Machine-learning estimates, not calculations

4H-SiC, complex of B on the C site and interstitial Co | ML-predicted HSE06 | binding energy of the neutral pair 3.02 eV
sapphire (Al2O3), nearest-neighbor pair of Sb substituting for Al and O substituting for Al | ML-estimated HSE06 | charge-neutral pair binding energy 3.21 eV
c-BAs, complex of Ba replacing a B atom and Mg replacing a B atom | ML-HSE06 | binding energy of the -2 complex -0.06 eV
quartz-type GeO2, La on Ge's site next to P on Ge's site | ML-predicted HSE06 | binding energy (positive if they attract) (La_Ge(0) + P_Ge(+1) → La_Ge–P_Ge(+1)) 0.91 eV
anatase TiO2 in I41/amd, C_O-Cl_i complex | surrogate HSE06 | binding energy when E_F lies at the host's own trapped hole's level -0.18 eV
c-Si, vacancy on the Si site next to interstitial Fe | ML-predicted HSE06 | binding energy associated with v_Si(0) + Fe_i(+1) → v_Si–Fe_i(+1) 1.51 eV
monoclinic ZrO2, Ca_Zr substitutional defect paired with the K interstitial at nearest-neighbour distance | surrogate HSE06 | E_B (neutral) 4.02 eV
A-type lanthana, complex formed by the vanadium interstitial and N at the O position | surrogate hybrid DFT (HSE06) | binding energy (positive if they attract) (N_O(+4) + vanadium_i(+3) → N_O–vanadium_i(+7)) -1.24 eV
Ge-I, complex of one Mn atom in place of a host Ge atom and substitutional Sb on the Ge site at nearest-neighbour separation | ML-estimated HSE06 | binding energy for Mn_Ge(0) + Sb_Ge(+1) → Mn_Ge–Sb_Ge(+1) 0.32 eV
InGaZnO4 in P2/m, Hf on In's site next to interstitial vanadium (V, which isn't a vacancy), an ordered alloy | surrogate hybrid DFT (HSE06) | binding energy (positive if they attract) (Fermi level at the valence band's top) -0.84 eV
α-quartz SiO2, Lu_Si-P_Si pair | ML-predicted HSE06 | charge-conserving binding energy for Lu_Si(-1) + P_Si(-1) → Lu_Si–P_Si(-2) 0.37 eV
wurtzite GaN, first-neighbour pair formed by one Hf atom in place of a host Ga atom and Hf at a site normally held by Ga | surrogate HSE06 | binding energy evaluated at the valence band's top -0.37 eV